A fitted model's guesses (not simulated directly):

[ML-RPBE] Y6CS5 [C2/m], (13-1) surface plane: adsorption energy of O by RPBE = -1.45 eV
[an ML model of the study of adsorption in HSE06+D4 (starting from r2SCAN's structures)] Sb4O5 [P42/nmc], (201) surface plane: adsorption energy of NH3 by HSE06+D4 = -0.89 eV
[ML-RPBE] Cu3Sc [Fm-3m], (110) surface: adsorption energy of CO by RPBE = -1.40 eV
[an ML model of the study of adsorption in HSE06 (starting from r2SCAN+rVV10's structures)] AgCoZnMnTe4 [I-4], (001) surface: adsorption energy of H by HSE06 = 0.61 eV
[ML-r2SCAN] InO [R3m], (10-10) surface: adsorption energy of H by r2SCAN = -0.51 eV
[ML-r2SCAN] CdZnAlP5 [I-4], (211) surface plane: adsorption energy of S by r2SCAN = -0.86 eV
[ML-RPBE] Ru2Zn3Mg2GdO10 [P21/m], (120) surface plane: adsorption energy of N by RPBE = 0.61 eV
[ML-r2SCAN] WLa2O6 [P212121], (001) surface plane: adsorption energy of N by r2SCAN = 1.95 eV
[an ML model of the study of adsorption in HSE06+D4 (starting from r2SCAN's structures)] Ag6V2C [P-3m1], (01-13) surface plane: adsorption energy of H by HSE06+D4 = -0.46 eV
[ML-r2SCAN] Mg2Cu3 [R-3m], (0001) surface: adsorption energy of H by r2SCAN = -0.28 eV
[ML-RPBE] Ir8Pt3 [C2/m], (113) surface plane: adsorption energy of C by RPBE = 1.64 eV
[an ML model of the study of adsorption in HSE06 (starting from r2SCAN's structures)] YFeO3 (YFO) [Pnma], (121) surface plane: adsorption energy of H by HSE06 = -0.94 eV